Machine-learning estimates, not calculations

1. In2O3 (space group Ia-3), Cl migration by the interstitial mechanism, bixbyite, charge +3: ML-r2SCAN meta-GGA migration barrier 1.64 eV
2. SnO (space group P4/nmm), Nb migration by the interstitial mechanism, tetragonal, charge +4: estimated HSE06 hybrid DFT migration barrier 1.27 eV
3. WC-type TaN, diffusion of the Al_N-V_N complex: estimated r2SCAN meta-GGA migration barrier 5.13 eV
4. bulk 2H-MoS2, diffusion of interstitial platinum, q=+2: ML-predicted HSE06 hybrid DFT migration barrier 1.19 eV
5. tetragonal SrTiO3, diffusion of interstitial chlorine, q=+3: ML-HSE06 hybrid DFT migration barrier 1.69 eV
6. GaAs (space group F-43m), W migration by the interstitial mechanism, zinc-blende, charge 0: surrogate r2SCAN meta-GGA migration barrier 1.19 eV
7. HfO2 (space group P21/c), Ag migration by the interstitial mechanism, monoclinic, charge 0: estimated HSE06 hybrid DFT migration barrier 2.14 eV
8. ZnSe (space group F-43m), Ni migration by the vacancy mechanism, zinc-blende, on Zn's site, paired with a vacancy of Zn, charge 0: surrogate r2SCAN meta-GGA migration barrier 1.55 eV
9. zinc blende GaSb, diffusion of the Sr_Ga-V_Ga complex, q=+2: ML-estimated HSE06 hybrid DFT migration barrier 2.02 eV
10. Y2O3 (space group Ia-3), Ba migration by the interstitial mechanism, bixbyite, charge +2: surrogate r2SCAN meta-GGA migration barrier 1.84 eV
11. corundum Al2O3, diffusion of interstitial antimony, q=+3: ML-predicted r2SCAN meta-GGA migration barrier 3.17 eV
12. GaN (space group P63mc), H migration by the interstitial mechanism, wurtzite, charge -1: surrogate HSE06 hybrid DFT migration barrier 1.68 eV